Estimated by a model fitted to DFT

ThTe (110)/SrMg2As2 (0001) stack by surrogate r²SCAN+rVV10 (remark: this method failed a lab check: work of separation) -> work of separation 1.08 J/m²
LiPb (01-12)/CuAlSe2 (101) stack by surrogate r²SCAN+rVV10 (remark: this method failed a lab check: work of separation) -> work of separation 0.59 J/m²
Fm-3m Co2MnGa(100) on I4/mmm VNi3(001) by surrogate r²SCAN+rVV10 -> work of separation 5.29 J/m²
Ti3AlC (110)/TaO2 (110) stack by surrogate r²SCAN+rVV10 -> work of separation 3.65 J/m²
Ga4GeO8 (001)/MgH2 (100) stack by surrogate r²SCAN+rVV10 -> work of separation 1.48 J/m²
Fd-3m LaPt2(100) on P4/mmm FePt(101) by surrogate r²SCAN+rVV10 -> work of separation 2.92 J/m²
NbB (111)/GeS (100) stack by surrogate r²SCAN+rVV10 (remark: this method failed a lab check: work of separation) -> work of separation 1.86 J/m²
Sr(111) on Zr-ended SrZrO3(010) (orthorhombic perovskite structure) by surrogate r²SCAN+rVV10 (remark: this method failed a lab check: a work of adhesion's change between two substrates) -> work of separation 1.16 J/m²